Machine-learning estimates, not calculations

BeO (P63mc), W migration by the interstitial mechanism, wurtzite, charge +2; ML-r2SCAN; migration barrier 2.4 eV
SiC (F-43m), Cl migration by the vacancy mechanism, 3C, on Si's site, paired with a vacancy of Si, charge +1; ML-estimated r2SCAN; migration barrier 5.42 eV
aluminum nitride, migration of the Fe_Al–V_Al pair, charge state -2; ML-predicted r2SCAN; migration barrier 2.48 eV
garnet Y3Al5O12, Br hopping between interstitial positions, charge state +1; ML-HSE06; migration barrier 1.1 eV